Surrogate-model predictions

According to ML-predicted HSE06, Zr on Al's site next to interstitial Ni in α-Al2O3 has a reaction energy gain for Zr_Al(+1) + Ni_i(+2) → Zr_Al–Ni_i(+3) of -0.85 eV.
According to ML-HSE06, Ga substituting for C next to substitutional S on the C sublattice in 4H-SiC has a complex binding energy for total charge 0 of 0.53 eV.